Estimated by a model fitted to DFT

crystal & method & remark & work of separation W_sep [J/m^2] \\
\hline
P4mm BaTiO3(100) grown on Fm-3m Mg2Sn(110) & estimated r2SCAN+rVV10 & - & 1.19 \\
Cmcm ScGe(001) grown on P63mc ZnS(10-10) & estimated r2SCAN+rVV10 & this method failed a lab check: work of separation & 0.94 \\
Pm-3n V3Si(110) grown on I4/m Nb4N5(001) & estimated r2SCAN+rVV10 & - & 4.01 \\
I4/mmm Mn2Au(001) grown on Pm-3m LaZn(100) & estimated r2SCAN+rVV10 & - & 2.7 \\
I41md NbAs(001) grown on Pm-3m BaNbO3(100) & estimated r2SCAN+rVV10 & - & 3.04 \\
Pm-3n V3Sb(111) grown on P3121 IrGe4(0001) & estimated r2SCAN+rVV10 & - & 3.77 \\
Rh(111) on MgWO4(010) (wolframite structure) & estimated r2SCAN+rVV10 & this method failed a lab check: a work of adhesion's change between two substrates & 0.86 \\
P-31c Ti3O(0001) grown on Cmcm YGe(001) & estimated r2SCAN+rVV10 & - & 2.76 \\
I4/mcm Cr5B3(101) grown on Im-3m Li(111) & estimated r2SCAN+rVV10 & - & 2.68 \\
Fd-3m MgIn2S4(100) grown on I-42m Cu2WS4(001) & estimated r2SCAN+rVV10 & - & 0.22 \\
P-6m2 MoP(10-11) grown on Cmce Bi2TeO6(110) & estimated r2SCAN+rVV10 & this method failed a lab check: work of separation & 2.49 \\
CuAu(101) deposited on CaMoO4(112) & estimated r2SCAN+rVV10 & this method failed a lab check: a work of adhesion's change between two substrates & 0.55 \\
I41/a CaWO4(101) on R-3m CdCl2(0001) & estimated r2SCAN+rVV10 & - & 0.28 \\
Fm-3m Au(100) grown on R-3m BaGeF6(11-20) & estimated r2SCAN+rVV10 & this method failed a lab check: work of separation & 0.36 \\
Im-3m W(110) grown on I4/mcm SrS2(112) & estimated r2SCAN+rVV10 & this method failed a lab check: work of separation & 2.92 \\
P-6m2 MoC(10-10) grown on Fm-3m NbC(100) & estimated r2SCAN+rVV10 & - & 2.86 \\
Cmce CoGe2(110) grown on Fm-3m Pd(110) & estimated r2SCAN+rVV10 & - & 3.86 \\
Pnma Sb2Se3(101) grown on P-4m2 InGaP2(100) [zincblende (110)] & estimated r2SCAN+rVV10 & - & 0.7 \\
P63/mmc Re(0001) grown on F-43m InP(111)B & estimated r2SCAN+rVV10 & this method failed a lab check: work of separation & 3.34 \\
Pm-3n Nb3Au(100) grown on P63/mmc Sr(10-10) & estimated r2SCAN+rVV10 & - & 2.15 \\
Im-3m Na(111) grown on P-421c Pd4Se(100) & estimated r2SCAN+rVV10 & - & 1.95 \\
P4/nmm LaOF(001) grown on P63mc CdS(10-10) & estimated r2SCAN+rVV10 & - & 0.71 \\
C2/c V2Se9(110) grown on I-42d MgGeAs2(100) & estimated r2SCAN+rVV10 & - & 0.79 \\
Pm-3m NdHg(100) grown on Im-3m Fe(110) & estimated r2SCAN+rVV10 & - & 3.31 \\
Pa-3 CuS2(110) grown on Pm-3m ZrRu(100) & estimated r2SCAN+rVV10 & - & 5.29 \\
Pm-3m VTc(111) on P63/mmc PdTe(10-10) & estimated r2SCAN+rVV10 & - & 3.05 \\
P4/nmm BaHBr(001) on P-3m1 ZrS2(0001) & estimated r2SCAN+rVV10 & - & 0.26 \\
C2/c Cu6Sn5(100) on Fm-3m Au(111) & estimated r2SCAN+rVV10 & - & 2.02 \\
I4/mcm Ta2Si(101) grown on Fd-3m Si(100) & estimated r2SCAN+rVV10 & this method failed a lab check: work of separation & 3.44 \\
Immm V3B4(001) grown on F-43m NbRuSb(110) & estimated r2SCAN+rVV10 & this method failed a lab check: work of separation & 3.83 \\
P21/c MoO2(10-1) on P6/mmm LaZn5(0001) & estimated r2SCAN+rVV10 & - & 2 \\
Ir(111) deposited on 4H-type SiC(11−20) & estimated r2SCAN+rVV10 & this method failed its lab check & 4.11 \\